Rough figures, taken from calculations and perturbed at random.

With exchange and correlation described by approximate HSE06 hybrid DFT, the binding energy (positive if bound) for E_F at the CBM for a Ca_Zr-Vac_O pair in monoclinic ZrO2 is about -0.19 eV.
For interstitial Cu at the In0.5Ga0.5As/InP(001) interface (sheet concentration of 1.43×10¹⁴ atoms/cm²), the approximate HSE06 hybrid DFT partitioning energy (bulk In0.5Ga0.5As minus bulk InP) is about -0.1 eV.
The approximate r2SCAN+rVV10 with HSE06 band edges number for the valence band offset ΔE_v (positive if lower in the top layer) of a hafnium nitride chloride/gallium(II) sulfide heterobilayer (remark: this method failed a lab check: barrier for holes) is about 0.83 eV.
The table lists the approximate HSE06 hybrid DFT migration barrier height along [0 1 0] for Cl migration by the vacancy mechanism in Al2O3 (C2/m, θ-phase, on O's site, paired with a vacancy of O, charge +1) (remark: At the highest saddle the closed shell isn't the lowest electronic state) as 4.52 eV.
This section concerns vanadium pentoxide (001) [P21/m]/Li2CeP2(0001) [P-3m1], whose conduction band offset ΔE_c (positive if lower in the substrate) in approximate r2SCAN+rVV10 with HSE06 band edges is about -0.17 eV.
Checked the approximate HSE06 hybrid DFT binding energy (positive if bound) for neutral pair from neutral constituents for F on N's site next to Fe on Ga's site in wurtzite GaN (P63mc) and got about 1.36 eV.
